{"formula": "PdSn5As4", "sg": "I4/mmm", "xc": "ML-r2SCAN meta-GGA", "estimated band gap [eV]": 0.00}
{"formula": "Cr2RbS3", "sg": "P-3m1, No. 164", "xc": "ML-HSEsol", "estimated band gap [eV]": 1.46}
{"formula": "KIO2", "sg": "Cmcm, No. 63", "case": "(113) face", "xc": "ML-r2SCAN meta-GGA", "IP [eV]": 4.96}
{"formula": "Ti0.8Al0.2O1.38N0.35/4H-SiC stack", "xc": "ML-r²SCAN with hybrid band edges", "remark": "a learned potential made the glass; this method failed a lab check", "conduction band offset (insulator relative to the semiconductor) [eV]": -0.69}